Surrogate-model predictions (not calculations).

ML-DFT (r2SCAN) predicts that Ca₆ZnGa in I4/mmm has a reflectance at 450 nm of 45.5 %.
ML-DFT (r2SCAN) predicts that Ba₆Ag₅Pd₁₀Rh₉ in C2/m has a reflectance at 450 nm of 52.2 %.
ML-r2SCAN+rVV10 gives Y₂NiAs₂ in P6₃mc a reflectance at 450 nm of 35.0 %.
ML-DFT (r2SCAN) predicts that IrBiAs in P2₁/c has a reflectance at 450 nm of 52.6 %.
ML-DFT (r2SCAN) predicts that La₂IrGe₃ in Fmmm has a reflectance at 450 nm of 45.1 %.
ML-DFT (r2SCAN) gives BaVNiP₂ in I4̄m2 a reflectance at 450 nm of 36.5 %.
ML-DFT (r2SCAN) gives Ba₂Ni₄AuGe₃ in P4̄m2 a reflectance at 450 nm of 42.5 %.
ML-DFT (r2SCAN) gives Pr2Ni3P4 in P-4m2 a reflectance at 450 nm of 41.6 %.
ML-DFT (r2SCAN) predicts that ZnNiPdPt in Pmmm has a reflectance at 450 nm of 60.8 %.
ML-DFT (r2SCAN) gives ZrCuAs₂ in P4/nmm a reflectance at 450 nm of 50.6 %.
ML-DFT (r2SCAN) predicts that CaMg₁₅NiSnPb in Amm2 has a reflectance at 450 nm of 79.1 %.
ML-DFT (r2SCAN) predicts that Zr₂GeAu in Fm3̄m has a reflectance at 450 nm of 45.6 %.
ML-DFT (r2SCAN) predicts that Sm3TaTe7Se3 in Aea2 has a reflectance at 450 nm of 34.2 %.
ML-DFT (r2SCAN) predicts that ScMn₄In₄Fe₃Ir in P4/mmm has a reflectance at 450 nm of 47.9 %.
ML-DFT (r2SCAN) predicts that CeIr₂ in Fd3̄m has a reflectance at 450 nm of 60.1 %.
ML-DFT (r2SCAN) predicts that La2Se3Ga in Imm2 has a reflectance at 450 nm of 26.3 %.